{"compound": "C₁₆H₁₅ICl₃TeO₂", "space_group": "No. 2", "method": "ML-r2SCAN+rVV10", "me* [m_0]": 5.3}
{"compound": "LaPbO₄Br", "space_group": "No. 12", "method": "ML-r2SCAN", "me* [m_0]": 1.07}
{"compound": "Zr2Si2Se6S3", "space_group": "P-1", "method": "ML-r2SCAN+rVV10", "me* [m_0]": 1.29}
{"compound": "Rb₂PbCdBr₆", "space_group": "No. 148", "method": "ML-r2SCAN+rVV10", "me* [m_0]": 0.42}
{"compound": "Ta₃PoBr₇", "space_group": "No. 156", "method": "ML-r2SCAN+rVV10", "me* [m_0]": 2.24}
{"compound": "CaCN₂", "space_group": "No. 119", "method": "ML-r2SCAN", "me* [m_0]": 0.67}
{"compound": "Nb₃SeZrCl₆", "space_group": "No. 156", "method": "ML-r2SCAN+rVV10", "me* [m_0]": 4.9}
{"compound": "Y₃Lu₂Mg₃VO₁₃", "space_group": "No. 186", "method": "ML-r2SCAN", "me* [m_0]": 7.4}
{"compound": "Rb₂NaMg₂PH₄", "space_group": "No. 1", "method": "ML-r2SCAN+rVV10", "me* [m_0]": 0.48}
{"compound": "Ca₄ScCoNi₃O₁₃", "space_group": "No. 2", "method": "ML-r2SCAN+U", "me* [m_0]": 1.28}
{"compound": "Ag₂MgSiSe₃S", "space_group": "No. 8", "method": "ML-r2SCAN", "me* [m_0]": 0.201}
{"compound": "Ca₁₂Sn₃GeSe₈S₂O₆", "space_group": "No. 2", "method": "ML-r2SCAN+rVV10", "me* [m_0]": 0.51}
{"compound": "C16H13NO2S", "space_group": "Cc", "method": "ML-r2SCAN+rVV10", "me* [m_0]": 6.9}
{"compound": "NiCr₃(PS₄)₄", "space_group": "No. 6", "method": "ML-r2SCAN+U", "me* [m_0]": 4.4}
{"compound": "Cs₂RbAg₂GaS₄", "space_group": "No. 14", "method": "ML-r2SCAN+rVV10", "me* [m_0]": 0.39}
{"compound": "CoIn₂O₄", "space_group": "No. 227", "method": "ML-r2SCAN+rVV10", "me* [m_0]": 0.267}